{"compound": "hcp thallium(10-10)/6H silicon carbide (10-10) Schottky contact", "method": "ML-r2SCAN+rVV10 with HSE06 band edges", "remark": "this method failed a lab check", "p-SBH [eV]": 1.3}
{"compound": "orthorhombic silver(III) oxide (110)/A-type neodymium oxide (0001)", "method": "ML-r2SCAN+rVV10", "interface dipole barrier [eV]": 0.8}